Machine-learning estimates, not calculations

Task: estimate the ML-predicted r²SCAN+rVV10 result for KCuO2(110) with a CuInS2(101) overlayer.
Answer: work of separation 0.69 J/m²

Task: estimate the ML-predicted r²SCAN+rVV10 result for NaBr(110) with a Cu3NbSe4(110) overlayer.
Answer: work of separation 0.54 J/m²

Task: estimate the ML-predicted r²SCAN+rVV10 result for Ta(110) on a rock salt-structured TaN(110) substrate (remark: this method has passed no lab check, and failed one on pairs that react).
Answer: work of separation 4.33 J/m²

Q: What does ML-predicted r²SCAN+rVV10 give for P-6m2 NbN(10-11) on Cmcm ZrSi2(010)?
A: The work of separation is 4.16 J/m².

Q: What does ML-predicted r²SCAN+rVV10 give for BaMoO3(110) with a ZrRu(100) overlayer?
A: The work of separation is 2.83 J/m².

Q: What does ML-predicted r²SCAN+rVV10 give for DyH2(110) with an Y3Ge5(010) overlayer?
A: The work of separation is 1.43 J/m².

Q: What does ML-predicted r²SCAN+rVV10 give for NbIr3(110) with a Cu15Si4(110) overlayer?
A: The work of separation is 4.73 J/m².

Q: What does ML-predicted r²SCAN+rVV10 give for PdCoO2(01-12) with a LaRh(010) overlayer?
A: The work of separation is 2.43 J/m².

Task: estimate the ML-predicted r²SCAN+rVV10 result for Fm-3m ThN(111) on R-3c AlF3(0001) (remark: this method failed a lab check: work of separation).
Answer: work of separation 1.91 J/m²

Q: What does ML-predicted r²SCAN+rVV10 give for Pm-3m SrHg(110) on R-3m Ti5Al2C3(0001)?
A: The work of separation is 2.14 J/m².

Task: estimate the ML-predicted r²SCAN+rVV10 result for TiAl3(112) with a Ta(100) overlayer.
Answer: work of separation 3.48 J/m²

Task: estimate the ML-predicted r²SCAN+rVV10 result for VH2(110) with a Ta2N(10-10) overlayer.
Answer: work of separation 3.82 J/m²